Predictions of a model fitted to DFT for possibly hypothetical materials (not first-principles results):

crystal & symmetry & theory & reflectance at 650 nm [%] \\
\hline
orthorhombic platinum rhenium boride (Pt8Re2B) & Imm2, no. 44 & ML-DFT (r2SCAN) & 63.7 \\
orthorhombic niobium germanide (Nb8Ge) & Fmmm, no. 69 & ML-DFT (r2SCAN) & 64.3 \\
Ba2Rh4Ga5 & Fmmm & ML-DFT (r2SCAN) & 52.5 \\
orthorhombic Pr-Au-Al compound PrAu2Al & Pnma, no. 62 & ML-DFT (r2SCAN) & 58.2 \\
LaNiRhCu2 & P4/nmm & ML-DFT (r2SCAN) & 59.5 \\
monoclinic ordered Y3GeTe1.5Se0.5 & C2/m, no. 12 & ML-r2SCAN+rVV10 & 35.1 \\
monoclinic Au1 B4 Mo1 Sn2 & Cm, no. 8 & ML-DFT (r2SCAN) & 53.6 \\
orthorhombic Sn-Pd-Ag compound Sn2Pd5Ag & Pbam, no. 55 & ML-DFT (r2SCAN) & 65.0 \\
tetragonal Al8 Ca1 Rh2 Ta2 U1 & I4/mcm, no. 140 & ML-DFT (r2SCAN) & 54.7 \\
cubic Sr-Pd-Al compound Sr2Pd6Al & Fm-3m, no. 225 & ML-DFT (r2SCAN) & 54.4 \\
tetragonal Ho-Al-Zn-Rh compound Ho3Al4ZnRh2 & P4/mmm, no. 123 & ML-DFT (r2SCAN) & 59.1 \\
rhombohedral C1 N8 Nb3 Sc4 & R-3m, no. 166 & ML-DFT (r2SCAN) & 33.7 \\
tetragonal Sr-Au-In-Sn compound Sr2Au4In3Sn & P-4m2, no. 115 & ML-DFT (r2SCAN) & 71.1 \\
Dy2Zn3Sn3 & Pmmm & ML-DFT (r2SCAN) & 67.9 \\
orthorhombic palladium indium phosphide (PdInP) & Pnma, no. 62 & ML-r2SCAN+rVV10 & 49.6 \\
orthorhombic yttrium tantalum nitride (Y2Ta2N5) & Pmm2, no. 25 & ML-DFT (r2SCAN) & 22.5 \\
tetragonal Hf4 In2 Pd4 Sb1 Sr2 & P4/mmm, no. 123 & ML-DFT (r2SCAN) & 48.2 \\
cubic Mg-Au-Ti compound Mg3Au2Ti & Pa-3, no. 205 & ML-DFT (r2SCAN) & 65.6 \\
ZrGa6Pd4Au4 & Pm & ML-DFT (r2SCAN) & 62.6 \\
tetragonal Zn-Rh-Pt compound Zn2RhPt & I4/mmm, no. 139 & ML-DFT (r2SCAN) & 57.1 \\
orthorhombic Y-Be-Ga compound Y3Be3Ga8 & Immm, no. 71 & ML-DFT (r2SCAN) & 58.5 \\
tetragonal strontium manganese molybdenum carbide (SrMnMoC4) & I4/mmm, no. 139 & ML-DFT (r2SCAN) & 42.6 \\
cubic Ba-La-Zn compound BaLa3Zn & Pm-3m, no. 221 & ML-DFT (r2SCAN) & 64.2 \\
Y6PtTe5 & P-3m1 & ML-DFT (r2SCAN) & 26.8 \\